Estimated by a model fitted to DFT

ML-predicted hybrid DFT (HSE06) run on rutile GeO2 [P42/mnm], Al on Ge's site next to S on O's site finished: complex binding energy (Al_Ge¹⁻ + S_O¹⁺ ⇌ (Al_Ge-S_O)⁰, positive if bound) = 0.61 eV
surrogate hybrid DFT (HSE06) run on 4H-SiC [P63mc], As on Si's site next to Sr on C's site finished: complex binding energy (As_Si¹⁺ + Sr_C¹⁻ ⇌ (As_Si-Sr_C)⁰, positive if bound) = 1.43 eV
estimated hybrid DFT (HSE06) run on β-Si3N4, Li–vacancy defect pair (Li_i–Vac_N) finished: complex binding energy (Vac_N²⁻ + Li_i¹⁺ ⇌ (Vac_N-Li_i)¹⁻, positive if bound) = 3.2 eV
ML-estimated hybrid DFT (HSE06) run on alpha-SnO [P4/nmm], Ge on Sn's site next to interstitial H finished: complex binding energy (Ge_Sn⁰ + H_i¹⁺ ⇌ (Ge_Sn-H_i)¹⁺, positive if bound) = 0.2 eV
ML-predicted hybrid DFT (HSE06) run on ordered Hf0.5Zr0.5O2 [Pc], Be–Ti defect pair (Be_i–Ti_Hf), long-range-ordered alloy finished: complex binding energy (Ti_Hf¹⁻ + Be_i⁰ ⇌ (Ti_Hf-Be_i)¹⁻, positive if bound) = 0.42 eV
ML-predicted hybrid DFT (HSE06) run on o-HfO2 [Pca2_1], Si–C defect pair (Si_Hf–C_Hf) finished: complex binding energy (C_Hf⁰ + Si_Hf⁰ ⇌ (C_Hf-Si_Hf)⁰, positive if bound) = 1.23 eV
ML-hybrid DFT (HSE06) run on anatase TiO2 [I4_1/amd], Mo–Br defect pair (Mo_Ti–Br_O) finished: complex binding energy (Br_O¹⁺ + Mo_Ti⁰ ⇌ (Br_O-Mo_Ti)¹⁺, positive if bound) = -0.02 eV
estimated hybrid DFT (HSE06) run on 2H-MoS2 [P6_3/mmc], Ti–I defect pair (Ti_Mo–I_S) finished: complex binding energy (I_S¹⁺ + Ti_Mo²⁻ ⇌ (I_S-Ti_Mo)¹⁻, positive if bound) = 1.18 eV